Machine-learning estimates, not calculations

- P4/mbm Mo3B2(201) on P-4m2 AlInAs2(112) [zincblende (110)]: ML-r2SCAN+rVV10 (remark: this method failed a lab check: work of separation) interface separation energy 2.1 J/m^2
- silver(111)/rhenium(10-11) interface: ML-r2SCAN+rVV10 interface separation energy 3.5 J/m^2
- KPrO$_2$(10-14)/silver aluminum sulfide (101) interface: ML-r2SCAN+rVV10 interface separation energy 0.73 J/m^2
- lithium(111)/TiTc(111) interface: ML-r2SCAN+rVV10 interface separation energy 2.32 J/m^2
- vanadium nitride (100)/lanthanum bismuthide (100) interface: ML-r2SCAN+rVV10 interface separation energy 1.09 J/m^2
- dimolybdenum boride (101)/TiW(100) [bcc (100)] interface: ML-r2SCAN+rVV10 interface separation energy 5.34 J/m^2
- HfRu(110)/Lu$_2$WO$_6$(001) interface: ML-r2SCAN+rVV10 (remark: this method failed a lab check: work of separation) interface separation energy 2.5 J/m^2
- P-31c Ti3O(10-10) on P63/mmc Nb2AlC(0001): ML-r2SCAN+rVV10 interface separation energy 4.09 J/m^2
- niobium iron antimonide (110)/manganese phosphorus trisulfide (001) interface: ML-r2SCAN+rVV10 interface separation energy 1.07 J/m^2
- Cmcm YGe3(010) on F-43m ScAuSn(100): ML-r2SCAN+rVV10 (remark: this method failed a lab check: work of separation) interface separation energy 1.89 J/m^2
- hafnium diboride (10-11)/Zr$_2$InN(0001) interface: ML-r2SCAN+rVV10 interface separation energy 4.36 J/m^2
- P-3m1 Ti2O(01-11) on R-3 CaSnO3(01-12): ML-r2SCAN+rVV10 (remark: this method failed a lab check: work of separation) interface separation energy 2.64 J/m^2
- platinum(II) sulfide (001)/strontium oxide (100) interface: ML-r2SCAN+rVV10 interface separation energy 0.52 J/m^2
- tin(100)/V-terminated trivanadium silicide (001) (A15 structure) stack: ML-r2SCAN+rVV10 (remark: this method has passed no lab check, and failed one on pairs that react) work of interfacial separation per unit area 2.66 J/m^2
- Bi$_2$TeO$_5$(100)/aluminum arsenide (100) interface: ML-r2SCAN+rVV10 interface separation energy 0.95 J/m^2
- cadmium(0001)/dinickel boride (101) (CuAl2 structure) stack: ML-r2SCAN+rVV10 (remark: this method has passed no lab check, and failed one on pairs that react) work of interfacial separation per unit area 2.48 J/m^2